Estimates for ideal, clean interfaces

[ML-r²SCAN+rVV10] Re(0001) on GeO2(100) (rutile structure) (remark: this method failed a lab check: a work of adhesion's change between two substrates): work of separation = 1.7 J/m²
[ML-r²SCAN+rVV10] RuAl(110) on Mo2B(101) (CuAl2 structure) (remark: this method has passed no lab check, and failed one on pairs that react): work of separation = 4.6 J/m²
[ML-r²SCAN+rVV10] tetragonal Cu2S(102) on a rock-salt TmN(100) substrate: work of separation = 1.3 J/m²
[ML-r²SCAN+rVV10] η′-Cu6Sn5(001) on a fcc Pt(111) substrate: work of separation = 3.2 J/m²
[ML-r²SCAN+rVV10] orthorhombic Cu2GeTe3(010) on a tetragonal PrOBr(001) substrate (remark: this method failed a lab check: work of separation): work of separation = 0.2 J/m²
[ML-r²SCAN+rVV10] Y(0001) on Y-ended YB2(0001) (aluminium diboride structure) (remark: this method has passed no lab check, and failed one on pairs that react): work of separation = 1.9 J/m²
[ML-r²SCAN+rVV10] cubic LaCd(110) on a hexagonal NbN(10-10) substrate: work of separation = 2.5 J/m²
[ML-r²SCAN+rVV10] face-centered cubic Ni(110) on a tetragonal Ba3SiO5(001) substrate (remark: this method failed a lab check: work of separation): work of separation = 1.4 J/m²
[ML-r²SCAN+rVV10] orthorhombic FeAl6(001) on an orthorhombic TcP3(100) substrate (remark: this method failed a lab check: work of separation): work of separation = 2.2 J/m²
[ML-r²SCAN+rVV10] Pmmn Cu3Al(021) on Cmcm YGe(001): work of separation = 2.2 J/m²
[ML-r²SCAN+rVV10] tetragonal NbAs(001) on an orthorhombic NiSi(001) substrate: work of separation = 4.3 J/m²
[ML-r²SCAN+rVV10] B2 TiTc(111) on a body-centered tetragonal In(001) substrate: work of separation = 2.9 J/m²
[ML-r²SCAN+rVV10] P6/mmm LaCu2(10-11) on Pnma ZrGe(001): work of separation = 2.1 J/m²
[ML-r²SCAN+rVV10] B27-TiB(001) on a loellingite FeAs2(001) substrate (remark: this method failed a lab check: work of separation): work of separation = 3.5 J/m²
[ML-r²SCAN+rVV10] orthorhombic InI(010) on a cubic PbSe(110) substrate: work of separation = 0.4 J/m²
[ML-r²SCAN+rVV10] Fm-3m NaI(100) on R-3m RbLaS2(10-14): work of separation = 0.5 J/m²
[ML-r²SCAN+rVV10] Fm-3m Rh(111) on Pm-3n W(110): work of separation = 5.7 J/m²
[ML-r²SCAN+rVV10] pyrite-type PtAs2(110) on an orthorhombic InOF(101) substrate: work of separation = 0.9 J/m²
[ML-r²SCAN+rVV10] P4/mmm MnPd(110) on Im-3m W(110): work of separation = 4.2 J/m²
[ML-r²SCAN+rVV10] Th3P4-type Th3Sb4(110) on a trigonal SiO2(10-11) substrate: work of separation = 2.3 J/m²
[ML-r²SCAN+rVV10] cubic Ir(100) on a tetragonal MnIr(112) substrate: work of separation = 5.2 J/m²
[ML-r²SCAN+rVV10] tetragonal Ti5Si4(001) on a hexagonal CdS(10-10) substrate (remark: this method failed a lab check: work of separation): work of separation = 1.8 J/m²
[ML-r²SCAN+rVV10] monoclinic Ni3Sn4(20-1) on a cubic Mo3Si(110) substrate: work of separation = 3.9 J/m²
[ML-r²SCAN+rVV10] fcc Rh(110) on an orthorhombic Ru5Si3(110) substrate: work of separation = 4.9 J/m²
[ML-r²SCAN+rVV10] orthorhombic BaCeO3(001) on a SiC(110) [F-43m] substrate: work of separation = 2.3 J/m²
[ML-r²SCAN+rVV10] marcasite-type CuSe2(001) on an orthorhombic Ag3Sn(001) substrate: work of separation = 1.2 J/m²
[ML-r²SCAN+rVV10] tetragonal TaP(101) on a rhombohedral Bi2Te3(0001) substrate (remark: this method failed a lab check: work of separation): work of separation = 1.1 J/m²
[ML-r²SCAN+rVV10] Fm-3m Co2MnGe(110) on R-3m KLaTe2(10-14) (remark: this method failed a lab check: work of separation): work of separation = 1.2 J/m²
[ML-r²SCAN+rVV10] tetragonal FePd(101) on a tetragonal YSi2(101) substrate: work of separation = 2.9 J/m²
[ML-r²SCAN+rVV10] tetragonal Hf5Te4(110) on a L10 NbIr(101) substrate: work of separation = 2 J/m²
[ML-r²SCAN+rVV10] tetragonal MnO2(100) on a tetragonal PbTiO3(100) substrate: work of separation = 1.3 J/m²
[ML-r²SCAN+rVV10] tetragonal NbPd3(001) on a trigonal ZrSe2(0001) substrate (remark: this method failed a lab check: work of separation): work of separation = 1.5 J/m²